# A fitted model's guesses for materials that may not exist (not first-principles results)

CaNi2O6 (#162) by ML-PBEsol+U -> optical dielectric constant 10.0